Approximate values from a learned model for materials that may not exist (not calculations):

1. film of Mo(110) on Sr2TiO4(001): ML-r2SCAN+rVV10 (remark: this method failed a lab check) work of separation W_sep 1.24 J/m^2
2. amorphous Ta82W18: ML-r2SCAN meta-GGA (remark: a learned potential made the glass) density (d) 15.99 g/cm3
3. Cu1 Na1 P1 Rb1 [Pmmn], (122) surface plane, from the bulk band edges: ML-HSE06 hybrid DFT ionization potential (IP) 2.78 eV
4. cubic CaTe(100) contacted by body-centered tetragonal In(101): ML-r2SCAN+rVV10 with HSE06 band edges (remark: this method failed a lab check) Φ_Bn 0.88 eV
5. CuSe2 on AlGaSb2(001): ML-r2SCAN with HSE06 band edges (remark: this method failed a lab check) Φ_Bn 0.52 eV
6. B1 Mg8 Rh4 [Fd-3m]: ML-r2SCAN meta-GGA average linear thermal expansion coefficient at 300 K 11.4 ×10⁻⁶ K⁻¹
7. As1 F1 O4 Zr1 [C2/c], (111) surface plane, from the bulk band edges: ML-r2SCAN meta-GGA ionization potential (IP) 9.31 eV
8. tetragonal PbClF(001)/cubic NaCl(110) interface, fit 4: ML-r2SCAN+rVV10 with HSE06 band edges valence band discontinuity ΔE_v (positive if higher in the film) 0.17 eV
9. F1 Pb1 Se2 Th1 [P21/m]: ML-r2SCAN+rVV10 electron band mass 0.65 m_e
10. interface of GaSb with In0.9375Ga0.0625P grown on In0.5625Ga0.4375As(001): ML-HSE06 with spin–orbit coupling (remark: this method failed a lab check) conduction band discontinuity ΔE_c (positive if higher in the second layer) -0.55 eV
11. a-Al26Mg14.9Si1.7O57.4: ML-r2SCAN meta-GGA (remark: a learned potential made the glass) ε(0) 8.6
12. Cu1 Ga1 Ge2 Y2 [P-6m2], neutral Ge vacancy (V(Ge)), germanium-rich environment: ML-r2SCAN meta-GGA E_form 2.67 eV